Learned estimates of DFT results (not calculations).

[ML-r²SCAN with HSE06 band edges] PbBaO2 [P2_1/c, No. 14], Vac_{O}, in the growth limit that most favours this defect (remark: further charges may be stable): energy of defect formation with the Fermi level at the gap centre = 0.67 eV
[an ML model of the study of a defect (r²SCAN, against HSE06's band edges)] Ge4SeS3 [Pmn21], interstitial Pt (remark: further charges may be stable): mid-gap defect formation energy in the most favourable chemical-potential limit = 1.98 eV
[ML-r²SCAN with HSE06 band edges] ZnZrBa3Si3S9O3 [I4_1/a, No. 88], Tm_{Ba}, in the growth limit that most favours this defect (remark: further charges may be stable): energy of defect formation with the Fermi level at the gap centre = 1.03 eV
[ML-r²SCAN+rVV10 with HSE06 band edges] CdMgTe2 [P3m1], Te vacancy, in the growth that favours it most (remark: further charges may be stable): energy of defect formation with the Fermi level at the gap centre = 1.77 eV
[an ML model of the study of a defect (r²SCAN+rVV10, against HSE06's band edges)] Bi2CdCaBa [Cmc2_1, No. 36], H_{i} (remark: further charges may be stable): mid-gap defect formation energy in the most favourable chemical-potential limit = 1.20 eV
[ML-r²SCAN with HSE06 band edges] MgZn2O3 [Imm2], Cr on Zn's site, in the growth that favours it most (remark: further charges may be stable): energy of defect formation with the Fermi level at the gap centre = 0.24 eV
[ML-r²SCAN with HSE06 band edges] ZnSnP2 [I-42d], Li on Zn's site, in the growth that favours it most (remark: further charges may be stable): energy of defect formation with the Fermi level at the gap centre = 0.37 eV
[an ML model of the study of a defect (r²SCAN, against HSE06's band edges, with one trapped carrier's self-interaction removed)] Sn3SiO5 [P2_1, No. 4], Al_{Sn} (remark: further charges may be stable): mid-gap defect formation energy in the most favourable chemical-potential limit = 2.10 eV
[ML-r²SCAN with HSE06 band edges] Mg2SnCS5 [Pnma], interstitial C, in the growth that favours it most (remark: further charges may be stable): energy of defect formation with the Fermi level at the gap centre = 3.16 eV
[an ML model of the study of a defect (r²SCAN, against HSE06's band edges, with one trapped carrier's self-interaction removed)] Ti3MgGe3O13 [P6_3, No. 173], Sc_{i} (remark: further charges may be stable): mid-gap defect formation energy in the most favourable chemical-potential limit = -0.96 eV
[ML-r²SCAN with HSE06 band edges] Ga3Fe [P4_2/mnm, No. 136], H_{i}, in the growth limit that most favours this defect (remark: further charges may be stable): energy of defect formation with the Fermi level at the gap centre = 0.87 eV
[ML-r²SCAN with HSE06 band edges] HfTe3O8 [Ia-3, No. 206], Te_{Hf}, in the growth limit that most favours this defect (remark: further charges may be stable): energy of defect formation with the Fermi level at the gap centre = 0.60 eV
[ML-r²SCAN with HSE06 band edges] SrP3 [C2/m, No. 12], O_{P}, in the growth limit that most favours this defect (remark: further charges may be stable): energy of defect formation with the Fermi level at the gap centre = 2.28 eV
[ML-r²SCAN with HSE06 band edges] DyRbO2 [R-3m, No. 166], vanadium substituting for dysprosium, in the growth limit that most favours this defect (remark: further charges may be stable): energy of defect formation with the Fermi level at the gap centre = 1.85 eV
[ML-r²SCAN with HSE06 band edges] Al2GaN3 [Cm, No. 8], C_{N}, in the growth limit that most favours this defect (remark: further charges may be stable): energy of defect formation with the Fermi level at the gap centre = 2.15 eV
[ML-r²SCAN with HSE06 band edges] TiZrCa2Si2O10 [P-1, No. 2], N_{O}, in the growth limit that most favours this defect (remark: further charges may be stable): energy of defect formation with the Fermi level at the gap centre = 2.16 eV
[ML-r²SCAN with HSE06 band edges] HfKS2F [P2_1/m, No. 11], H_{i}, in the growth limit that most favours this defect (remark: further charges may be stable): energy of defect formation with the Fermi level at the gap centre = 0.77 eV
[ML-r²SCAN with HSE06 band edges] La2Se3 [P-3m1, No. 164], Br_{Se}, in the growth limit that most favours this defect (remark: further charges may be stable): energy of defect formation with the Fermi level at the gap centre = -0.66 eV
[ML-r²SCAN+rVV10 with HSE06 band edges] Bi2MgBa2 [Cmc2_1, No. 36], Al_{Mg}, in the growth limit that most favours this defect (remark: further charges may be stable): energy of defect formation with the Fermi level at the gap centre = 0.41 eV
[ML-r²SCAN with HSE06 band edges] Ni5ZrO10B2 [Pmc2_1, No. 26], Vac_{O}, in the growth limit that most favours this defect (remark: further charges may be stable): energy of defect formation with the Fermi level at the gap centre = 2.02 eV
[ML-r²SCAN with HSE06 band edges] GaZnCaF7 [P2_1/c, No. 14], Ga_{Zn}, in the growth limit that most favours this defect (remark: further charges may be stable): energy of defect formation with the Fermi level at the gap centre = -1.01 eV
[ML-r²SCAN with HSE06 band edges] Ca3BN3 [P4/mmm, No. 123], F_{N}, in the growth limit that most favours this defect (remark: further charges may be stable): energy of defect formation with the Fermi level at the gap centre = -0.45 eV
[ML-r²SCAN+rVV10 with HSE06 band edges] Ga3Gd3O4Se2 [C2, No. 5], Se_{O}, in the growth limit that most favours this defect (remark: further charges may be stable): energy of defect formation with the Fermi level at the gap centre = 1.92 eV
[ML-r²SCAN with HSE06 band edges] CdBa2TeO6 [R-3, No. 148], Vac_{O}, in the growth limit that most favours this defect (remark: further charges may be stable): energy of defect formation with the Fermi level at the gap centre = 0.46 eV